Approximate values: calculated results with some random noise added.

Entry for the GaTe/BiTeI vdW heterojunction (remark: this method failed a lab check: barrier for holes): approximate r2SCAN+rVV10 with HSE06 band edges valence-band edge of BiTeI above that of GaTe = about -0.42 eV.
According to approximate r2SCAN+rVV10 with HSE06 band edges, the valence-band edge of Bi2Se3 above that of MgAl2Se4 for the MgAl2Se4/Bi2Se3 vdW heterojunction (remark: unreliable, as it has next to no gap; this method failed a lab check: barrier for holes) equals about -0.23 eV.
The value we adopt for the approximate r2SCAN+rVV10 with HSE06 band edges valence-band edge of ZnPS3 above that of antimonene of the antimonene/ZnPS3 vdW heterojunction (remark: this method failed a lab check: barrier for holes) is about -2.12 eV.
Next is TiNBr on arsenene (remark: unreliable, as it has next to no gap; this method failed a lab check: barrier for holes), where approximate r2SCAN+rVV10 with HSE06 band edges puts the valence-band edge of arsenene above that of TiNBr at about 0.7 eV.
The valence-band edge of PdSe2 above that of WTe2 that approximate r2SCAN+rVV10 with HSE06 band edges assigns to WTe2 on PdSe2 (remark: this method failed a lab check: barrier for holes) is -1.4 eV.
